# Values estimated by a neural network for materials that may not exist

At the ML-r²SCAN level, MnPd2Pt (I-4m2) shows a ρλ of 13.0 ×10⁻¹⁶ Ω m².